# Surrogate-model predictions for possibly hypothetical materials (not simulated directly)

With an ML model of a dielectric-dependent hybrid + spin-orbit coupling, we obtain for SrSnO3/NaNbxSb1−xO3 (x = 0.75), coherently strained to (001)-oriented SrZrO3 (remark: this method failed a lab check) a valence band offset (SrSnO3 relative to NaNb0.75Sb0.25O3) of -0.59 eV.

With ML-HSE06 + spin-orbit coupling, we obtain for In0.375Ga0.625P0.5Sb0.5/In0.125Ga0.875As0.125Sb0.875 on InP(001) (remark: this method failed a lab check) a valence band offset (In0.375Ga0.625P0.5Sb0.5 relative to In0.125Ga0.875As0.125Sb0.875) of -0.50 eV.

Calculations on C18H28NiN14F2Te2 (P-1) with ML-hybrid DFT (HSE06) yield a clamped-ion dielectric permittivity ε(∞) of 2.80.

With ML-DFT (r2SCAN), we obtain for NbFe5Si4 (P4/mmm) a bulk modulus B0 of 257 GPa.

Calculations on the (010) facet of Ba2Y2Se5 (Cmce) with ML-r2SCAN+rVV10 yield a γ_surf of 0.69 J/m².

Calculations on Cu(111) on SiO2(101) (α-cristobalite structure) with ML-r2SCAN+rVV10 (remark: this method failed a lab check) yield a reversible work per unit area to separate the interface into two free surfaces of 0.31 J/m².

With ML-hybrid DFT (HSE06), we obtain for In6O8(O2) (R-3) an estimated band gap of 1.71 eV.

Calculations on the (110) surface of Sr4As2S (I-42d) (from the bulk band edges) with ML-hybrid DFT (HSE06) yield an ionisation energy of 3.65 eV.